compound  symmetry  functional  vacuum work function [eV]
Ir3Te2(001) surface  Cmcm  ML-r²SCAN  4.45